Machine-learning estimates, not calculations

At the ML-r2SCAN+rVV10 level, Ag$_{3}$Sn (001) [Pmmn]/KYS$_{2}$ (10$\bar{1}$1) [R$\bar{3}$m] (remark: this method failed a lab check: work of separation) shows a work per unit area to separate the interface into two free surfaces of 0.44 J/m².
At the ML-r2SCAN+rVV10 level, Fd-3m YNi2(111) on I4/mcm CuAl2(110) shows a work per unit area to separate the interface into two free surfaces of 3.53 J/m².
According to ML-r2SCAN+rVV10, Ir$_{3}$Si$_{4}$ (100) [Pnma]/Ba$_{2}$ZrO$_{4}$ (001) [I4/mmm] (remark: this method failed a lab check: work of separation) has a work per unit area to separate the interface into two free surfaces of 1.01 J/m².
At the ML-r2SCAN+rVV10 level, FeRh (110) [Pm$\bar{3}$m]/As$_{2}$Se$_{3}$ (010) [P2$_{1}$/c] (remark: this method failed a lab check: work of separation) shows a work per unit area to separate the interface into two free surfaces of 1.92 J/m².
At the ML-r2SCAN+rVV10 level, TiC (100) [Fm$\bar{3}$m]/GaN (110) [F$\bar{4}$3m] (remark: this method failed a lab check: work of separation) shows a work per unit area to separate the interface into two free surfaces of 2.34 J/m².
According to ML-r2SCAN+rVV10, RuO$_{2}$ (110) [P4$_{2}$/mnm]/Xe (111) [Fm$\bar{3}$m] (remark: this method failed a lab check: work of separation) has a work per unit area to separate the interface into two free surfaces of 0.29 J/m².
At the ML-r2SCAN+rVV10 level, Pnma PtSi(100) on Im-3m Ta(110) shows a work per unit area to separate the interface into two free surfaces of 4.22 J/m².
At the ML-r2SCAN+rVV10 level, TiRu (110) [Pm$\bar{3}$m]/Pd$_{3}$S (001) [Cmcm] shows a work per unit area to separate the interface into two free surfaces of 3.54 J/m².
According to ML-r2SCAN+rVV10, I4/mmm Mn2Au(110) on P63/mmc Zr2N2S(0001) (remark: this method failed a lab check: work of separation) has a work per unit area to separate the interface into two free surfaces of 1.79 J/m².
According to ML-r2SCAN+rVV10, TaSi$_{2}$ (10$\bar{1}$0) [P6$_{4}$22]/CoSi$_{2}$ (110) [Fm$\bar{3}$m] has a work per unit area to separate the interface into two free surfaces of 3.5 J/m².
According to ML-r2SCAN+rVV10, CsCl (100) [Pm$\bar{3}$m]/YCuS$_{2}$ (100) [Pnma] has a work per unit area to separate the interface into two free surfaces of 0.76 J/m².
According to ML-r2SCAN+rVV10, Fm-3m ThN(100) on Fm-3m Rh2P(110) has a work per unit area to separate the interface into two free surfaces of 2.81 J/m².
According to ML-r2SCAN+rVV10, Pt (100) [Fm$\bar{3}$m]/ScAuSn (100) [F$\bar{4}$3m] (remark: this method failed a lab check: work of separation) has a work per unit area to separate the interface into two free surfaces of 3.89 J/m².
At the ML-r2SCAN+rVV10 level, ZrH$_{2}$ (101) [I4/mmm]/KH (100) [Fm$\bar{3}$m] (remark: this method failed a lab check: work of separation) shows a work per unit area to separate the interface into two free surfaces of 0.58 J/m².
At the ML-r2SCAN+rVV10 level, ZrB$_{12}$ (100) [Fm$\bar{3}$m]/MgSiN$_{2}$ (010) [Pna2$_{1}$] (remark: this method failed a lab check: work of separation) shows a work per unit area to separate the interface into two free surfaces of 3.42 J/m².
According to ML-r2SCAN+rVV10, Ag (110) [Fm$\bar{3}$m]/PrBr$_{3}$ (11$\bar{2}$0) [P6$_{3}$/m] (remark: this method failed a lab check: work of separation) has a work per unit area to separate the interface into two free surfaces of 0.38 J/m².
According to ML-r2SCAN+rVV10, P4/mmm TiAl(101) on Pm-3m LaMg(110) has a work per unit area to separate the interface into two free surfaces of 2.3 J/m².
According to ML-r2SCAN+rVV10, Pnnm CaBr2(010) on Pnma PbCl2(100) has a work per unit area to separate the interface into two free surfaces of 0.3 J/m².
According to ML-r2SCAN+rVV10, a Pb (001) coating on Si$_{3}$N$_{4}$ (10$\bar{1}$0) (α-silicon nitride structure) (remark: this method failed its lab check) has a reversible work per unit area to separate the interface into two free surfaces of 1.26 J/m².
According to ML-r2SCAN+rVV10, Fd-3m TiW(110) [bcc (110)] on P63/mmc Os(10-10) has a work per unit area to separate the interface into two free surfaces of 6.15 J/m².
At the ML-r2SCAN+rVV10 level, SrWO$_{4}$ (101) [I4$_{1}$/a]/CuInTe$_{2}$ (110) [I$\bar{4}$2d] shows a work per unit area to separate the interface into two free surfaces of 0.42 J/m².
At the ML-r2SCAN+rVV10 level, Cu (100) [Fm$\bar{3}$m]/BN (0001) [P6$_{3}$/mmc] (remark: this method failed a lab check: work of separation) shows a work per unit area to separate the interface into two free surfaces of 0.44 J/m².
According to ML-r2SCAN+rVV10, SrMg$_{2}$Sb$_{2}$ (0001) [P$\bar{3}$m1]/KLuS$_{2}$ (0001) [R$\bar{3}$m] has a work per unit area to separate the interface into two free surfaces of 0.24 J/m².
According to ML-r2SCAN+rVV10, Rb$_{2}$SnCl$_{6}$ (100) [Fm$\bar{3}$m]/HfO$_{2}$ (001) [P4$_{2}$/nmc] has a work per unit area to separate the interface into two free surfaces of 0.26 J/m².